# Estimates from a network trained on simulations for real and hypothetical materials (not simulated directly)

## glassy Zr$_{0.85}$Y$_{0.15}$O$_{1.925}$
ML-r2SCAN+rVV10 results
remark: a learned potential made the glass
Young's modulus (Y): 137 GPa

## amorphous Ge72Si28 oxide
ML-r2SCAN+rVV10 results
remark: a learned potential made the glass
Young's modulus (Y): 48.9 GPa

## glassy La$_{0.79}$Sn$_{0.21}$O$_{1.605}$
ML-r2SCAN+rVV10 results
remark: a learned potential made the glass
Young's modulus (Y): 83 GPa

## glassy carbon-hydrogen (75 at.% C and 25 at.% H, 2.084 g/cm3)
ML-r2SCAN+rVV10 results
remark: a learned potential made the glass
Young's modulus (Y): 205 GPa

## glassy C$_5$H$_{23}$Pb$_{72}$ (1.956 g/cm3)
ML-r2SCAN+rVV10 results
remark: a learned potential made the glass
Young's modulus (Y): 33.4 GPa

## glassy Al$_{0.75}$Y$_{0.12}$Si$_{0.08}$P$_{0.05}$O$_{1.59}$
ML-r2SCAN+rVV10 results
remark: a learned potential made the glass
Young's modulus (Y): 131 GPa

## amorphous S86P14
ML-DFT (r2SCAN) results
remark: a learned potential made the glass; the modulus is about 15% above a fully relaxed glass's
Young's modulus (Y): 10.7 GPa

## glassy TeSiO$_x$N$_y$ (Te:Si = 76:24, O:N = 76:24)
ML-r2SCAN+rVV10 results
remark: a learned potential made the glass
Young's modulus (Y): 55 GPa

## melt-quenched amorphous B$_{38}$Co$_{37}$Zr$_{25}$
ML-DFT (r2SCAN) results
remark: a learned potential made the glass; the modulus is about 15% above a fully relaxed glass's
Young's modulus (Y): 188 GPa

## amorphous Ge31Si24Se34Te11
ML-r2SCAN+rVV10 results
remark: a learned potential made the glass
Young's modulus (Y): 34.4 GPa

## glassy As$_6$Ga$_{35}$P$_{59}$
ML-r2SCAN+rVV10 results
remark: a learned potential made the glass
Young's modulus (Y): 72 GPa

## glassy Bi$_{0.55}$Nb$_{0.24}$Ti$_{0.18}$Ge$_{0.03}$O$_{1.845}$
ML-r2SCAN+rVV10 results
remark: a learned potential made the glass
Young's modulus (Y): 63 GPa

## glassy Al$_{0.54}$Sn$_{0.27}$Zr$_{0.19}$O$_{1.73}$
ML-r2SCAN+rVV10 results
remark: a learned potential made the glass
Young's modulus (Y): 147 GPa

## glassy SiBO$_x$N$_y$ (Si:B = 54:46, O:N = 78:22)
ML-r2SCAN+rVV10 results
remark: a learned potential made the glass
Young's modulus (Y): 66 GPa

## melt-quenched amorphous Fe$_{72}$Mo$_4$Zr$_{24}$
ML-DFT (r2SCAN) results
remark: a learned potential made the glass; the modulus is about 15% above a fully relaxed glass's
Young's modulus (Y): 114 GPa

## glassy Si–C–H (80 at.% Si, 15 at.% C and 5 at.% H, 2.501 g/cm3)
ML-r2SCAN+rVV10 results
remark: a learned potential made the glass
Young's modulus (Y): 142 GPa

## glassy Si$_{0.91}$N$_{0.09}$ (2.122 g/cm3)
ML-r2SCAN+rVV10 results
remark: a learned potential made the glass
Young's modulus (Y): 107 GPa

## glassy Sn$_{0.56}$Ta$_{0.27}$In$_{0.17}$O$_{2.05}$
ML-r2SCAN+rVV10 results
remark: a learned potential made the glass
Young's modulus (Y): 117 GPa

## glassy Si$_{0.57}$B$_{0.43}$ (2.437 g/cm3)
ML-r2SCAN+rVV10 results
remark: a learned potential made the glass
Young's modulus (Y): 160 GPa

## glassy P$_{0.55}$Si$_{0.45}$O$_{2.275}$
ML-r2SCAN+rVV10 results
remark: a learned potential made the glass
Young's modulus (Y): 56 GPa

## glassy Si$_{0.67}$Y$_{0.22}$Al$_{0.11}$O$_{1.835}$
ML-r2SCAN+rVV10 results
remark: a learned potential made the glass
Young's modulus (Y): 79 GPa

## glassy Ti$_{0.9}$Nb$_{0.1}$O$_{2.05}$
ML-r2SCAN+rVV10 results
remark: a learned potential made the glass
Young's modulus (Y): 119 GPa

## glassy Si$_{0.44}$Ge$_{0.28}$P$_{0.16}$B$_{0.12}$O$_{2.02}$
ML-r2SCAN+rVV10 results
remark: a learned potential made the glass
Young's modulus (Y): 53 GPa

## melt-quenched amorphous B$_{18}$Ni$_{12}$W$_{70}$
ML-DFT (r2SCAN) results
remark: a learned potential made the glass; the modulus is about 15% above a fully relaxed glass's
Young's modulus (Y): 243 GPa